Estimated by a model fitted to DFT

- I4/mcm Fe2B(101) on P6/mmm NbAu2(11-20): ML-r2SCAN+rVV10 work of separation W_sep 3.8 J/m²
- ErMg(110) [Pm-3m]/KHoS2(10-14) [R-3m] junction: ML-r2SCAN+rVV10 (remark: this method failed a lab check: work of separation) work of separation W_sep 1.31 J/m²
- ScSe(100) [Fm-3m]/Cu6Sn5(001) [C2/c] junction: ML-r2SCAN+rVV10 work of separation W_sep 1.07 J/m²
- Co2MnGe(110) [Fm-3m]/Sr2Nb5O9(001) [P4/mmm] junction: ML-r2SCAN+rVV10 work of separation W_sep 1.79 J/m²
- SrSe(100) [Fm-3m]/LiF(100) [Fm-3m] junction: ML-r2SCAN+rVV10 work of separation W_sep 0.34 J/m²
- Hf(10-11) [P6_3/mmc]/Sb(0001) [R-3m] junction: ML-r2SCAN+rVV10 work of separation W_sep 2.05 J/m²
- CaWO4(001)/Sr(001) interface: ML-r2SCAN+rVV10 (remark: this method failed a lab check: a work of adhesion's change between two substrates) work of separation W_sep 0.96 J/m²
- Zr3GeO8(001) [I-42m]/Sr3SiO(010) [Pnma] junction: ML-r2SCAN+rVV10 work of separation W_sep 1.76 J/m²
- ScPd3(111) [Pm-3m]/VTc(111) [Pm-3m] junction: ML-r2SCAN+rVV10 work of separation W_sep 3.59 J/m²
- V5Si3(101) [I4/mcm]/ZnSb2O6(101) [P4_2/mnm] junction: ML-r2SCAN+rVV10 (remark: this method failed a lab check: work of separation) work of separation W_sep 3.44 J/m²
- Al(111) [Fm-3m]/Ir2Si(010) [Pnma] junction: ML-r2SCAN+rVV10 work of separation W_sep 4.06 J/m²
- Nb2AlC(10-10) [P6_3/mmc]/Sm(0001) [P6_3/mmc] junction: ML-r2SCAN+rVV10 work of separation W_sep 2.59 J/m²